Values estimated by a neural network for real and hypothetical materials

| compound | symmetry | functional | real part of the complex refractive index at 589 nm |
|---|---|---|---|
| tetragonal Tl<sub>3</sub>LiCl<sub>4</sub> | I4/mmm, no. 139 | ML-r2SCAN shifted to the HSE06 gap | 2.13 |
| K2Na3Br5 | C2/m | ML-r2SCAN+rVV10 shifted to the HSE06 gap | 1.68 |
| RbPoS3 | P-1 | ML-r2SCAN+rVV10 shifted to the HSE06 gap | 3.17 |
| MgPdF6 | R-3 | ML-r2SCAN shifted to the HSE06 gap | 1.75 |
| KRb2La3CrH15 | Fm-3m | ML-r2SCAN shifted to the HSE06 gap | 2.01 |
| LiReO4 | Cmcm | ML-r2SCAN shifted to the HSE06 gap | 1.96 |
| Mn5Ta4O15 | P-3c1 | ML-r2SCAN shifted to the HSE06 gap | 2.16 |
| monoclinic LiSiTe<sub>2</sub> | P2/m, no. 10 | ML-r2SCAN shifted to the HSE06 gap | 3.28 |
| CaZr3Pb2F18 | P2/c | ML-r2SCAN+rVV10 shifted to the HSE06 gap | 1.65 |
| triclinic Y<sub>5</sub>O<sub>4</sub>(SeO<sub>3</sub>)<sub>2</sub>Br<sub>3</sub> | P-1, no. 2 | ML-r2SCAN shifted to the HSE06 gap | 1.96 |
| BiP2O5 | C2/c | ML-r2SCAN+U shifted to the HSE06 gap | 1.98 |
| orthorhombic Li<sub>5</sub>SbTe<sub>3</sub>Cl<sub>2</sub> | Pnnm, no. 58 | ML-r2SCAN shifted to the HSE06 gap | 2.78 |
| Sr3SnSe4 | Cmmm | ML-r2SCAN+rVV10 shifted to the HSE06 gap | 2.75 |
| orthorhombic C<sub>5</sub>H<sub>4</sub>FeN<sub>3</sub>O | Pnma, no. 62 | ML-r2SCAN+rVV10 shifted to the HSE06 gap | 2.00 |
| monoclinic RbKAl<sub>2</sub>Cl<sub>8</sub> | P2<sub>1</sub>/m, no. 11 | ML-r2SCAN+rVV10 shifted to the HSE06 gap | 1.62 |
| monoclinic ScMoO<sub>4</sub> | C2/m, no. 12 | an ML model of an independent-particle absorption spectrum (r2SCAN, shifted to G0W0's gap) | 2.58 |
| monoclinic K<sub>3</sub>InV<sub>2</sub>O<sub>8</sub> | C2/m, no. 12 | ML-r2SCAN shifted to the HSE06 gap | 1.89 |
| rhombohedral In<sub>4</sub>SnO<sub>8</sub> | R3m, no. 160 | ML-r2SCAN shifted to the HSE06 gap | 2.00 |
| trigonal SrWTeO<sub>6</sub> | P-31c, no. 163 | ML-r2SCAN shifted to the HSE06 gap | 2.27 |
| tetragonal Sr<sub>2</sub>RhTaO<sub>6</sub> | I4/m, no. 87 | ML-r2SCAN shifted to the HSE06 gap | 2.29 |
| monoclinic RbScF<sub>4</sub> | P2<sub>1</sub>, no. 4 | ML-r2SCAN shifted to the HSE06 gap | 1.44 |
| trigonal Sr<sub>3</sub>Ni<sub>2</sub>Ge<sub>3</sub>W<sub>3</sub>SeO<sub>23</sub> | P312, no. 149 | ML-r2SCAN+U shifted to the HSE06 gap | 2.00 |
| Li3Mg2NbPbO8 | P21/c | ML-r2SCAN shifted to the HSE06 gap | 2.06 |
| SeO3Sn | Pmn21 | ML-r2SCAN+rVV10 shifted to the HSE06 gap | 2.12 |
| hexagonal Ra(BF<sub>4</sub>)(PF<sub>6</sub>) | P-62m, no. 189 | ML-r2SCAN shifted to the HSE06 gap | 1.37 |
| monoclinic RbKTl<sub>2</sub>S<sub>2</sub> | Cc, no. 9 | ML-r2SCAN shifted to the HSE06 gap | 2.64 |
| triclinic C<sub>8</sub>H<sub>20</sub>Cl<sub>2</sub>N<sub>2</sub>O<sub>3</sub>Pt | P-1, no. 2 | ML-r2SCAN+rVV10 shifted to the HSE06 gap | 1.73 |
| Na2RbPuBr6 | R3 | ML-r2SCAN+rVV10 shifted to the HSE06 gap | 1.67 |
| Li2PbGeO2S2 | P-1 | ML-r2SCAN shifted to the HSE06 gap | 2.35 |
| orthorhombic manganese(IV) chloride (MnCl<sub>4</sub>) | Pnma, no. 62 | ML-r2SCAN+U+rVV10 shifted to the HSE06 gap | 2.78 |
| Cs4CaMn3F12 | Im-3m | ML-r2SCAN+U shifted to the HSE06 gap | 1.56 |
| orthorhombic KLiUS<sub>3</sub> | Cmcm, no. 63 | ML-r2SCAN+rVV10 shifted to the HSE06 gap | 2.26 |